Output of a DFT surrogate (not calculations).

ML-r2SCAN+rVV10 with HSE06 band edges predicts that tellurium substituting for arsenic in Ge₂SiAs₃ in C2/m (in the growth that favours it most) (remark: further charges may be stable) has a formation energy with the Fermi level at midgap of 0.8 eV. ML-r2SCAN+rVV10 with HSE06 band edges predicts that zinc on the technetium site in Zn₃Tc₆S₈O₁₆ in P6₃mc (in the growth that favours it most) (remark: further charges may be stable) has a formation energy with the Fermi level at midgap of 2.8 eV. an ML model of the study of a defect (r2SCAN, against HSE06's band edges) predicts that interstitial B in In3AlP4 in P-43m (remark: further charges may be stable) has a mid-gap defect formation energy in the most favourable chemical-potential limit of 4.4 eV. ML-r2SCAN with HSE06 band edges gives nitrogen substituting for oxygen in trirutile zinc tantalate (in the growth that favours it most) (remark: further charges may be stable) a formation energy with the Fermi level at midgap of 1.8 eV. ML-r2SCAN with HSE06 band edges predicts that rhodium substituting for gallium in GaN (gallium nitride) in P6₃mc (in the growth that favours it most) (remark: further charges may be stable) has a formation energy with the Fermi level at midgap of 5.7 eV. an ML model of the study of a defect (r2SCAN+rVV10, against HSE06's band edges, with one trapped carrier's self-interaction removed) gives Ge on As's site in CdAs2O6 in P-31m (remark: further charges may be stable) a mid-gap defect formation energy in the most favourable chemical-potential limit of 1.3 eV. ML-r2SCAN with HSE06 band edges gives a vacant strontium site in strontium lanthanum iron sulfide (SrLaFeS₄) in Cmcm (in the growth that favours it most) (remark: further charges may be stable) a formation energy with the Fermi level at midgap of 1.3 eV. ML-r2SCAN with HSE06 band edges predicts that a vacant oxygen site in rubidium lanthanum oxide (RbLaO₂) in R3̄m (in the growth that favours it most) (remark: further charges may be stable) has a formation energy with the Fermi level at midgap of 0.3 eV. ML-r2SCAN with HSE06 band edges gives nitrogen substituting for oxygen in GaNbO₄ (gallium niobate) in C2/m (in the growth that favours it most) (remark: further charges may be stable) a formation energy with the Fermi level at midgap of 2.3 eV. an ML model of the study of a defect (r2SCAN, against HSE06's band edges) predicts that chromium substituting for hafnium in ordered Hf₀.₇₅Zr₂.₂₅N₄ in P4₁ (remark: further charges may be stable) has a mid-gap defect formation energy in the most favourable chemical-potential limit of 1.6 eV. ML-r2SCAN+rVV10 with HSE06 band edges gives phosphorus substituting for selenium in ordered Cd₀.₇₅Mg₀.₂₅Se in P4̄3m (in the growth that favours it most) (remark: further charges may be stable) a formation energy with the Fermi level at midgap of 1.2 eV. ML-r2SCAN with HSE06 band edges predicts that a potassium self-interstitial in potassium magnesium fluoride (K₃Mg₂F₇) in I4/mmm (in the growth that favours it most) (remark: further charges may be stable) has a formation energy with the Fermi level at midgap of 0.2 eV.